Compound & Method & Remark & Material density [g/cm3] \\
\hline
amorphous Hf45Si31Pb24 oxynitride with 6% N & ML-r²SCAN+rVV10 & a learned potential made the glass & 7.07 \\
a-Te$_{56}$Ge$_{31}$Sb$_7$S$_6$ & ML-r²SCAN+rVV10 & a learned potential made the glass & 5.34 \\
a-Hf$_{0.77}$Si$_{0.23}$O$_x$N$_y$ (N/(N+O) = 0.22) & ML-r²SCAN+rVV10 & a learned potential made the glass & 8.19 \\
a-B$_{0.66}$Al$_{0.34}$O$_{1.5}$ & ML-r²SCAN+rVV10 & a learned potential made the glass & 2.23 \\
a-La$_{0.5}$In$_{0.42}$Y$_{0.08}$O$_{1.5}$ & ML-r²SCAN+rVV10 & a learned potential made the glass & 6.35 \\
amorphous Sr45Sn39La16 oxide & ML-r²SCAN+rVV10 & a learned potential made the glass & 5.49 \\
a-As$_{57}$Bi$_{28}$Ge$_8$Zr$_7$ & ML-r²SCAN+rVV10 & a learned potential made the glass & 6.47 \\
a-ZrO$_2$-ZnO-SnO$_2$ (26 mol% ZnO and 5 mol% SnO$_2$, balance ZrO$_2$) & ML-r²SCAN+rVV10 & a learned potential made the glass & 5.60 \\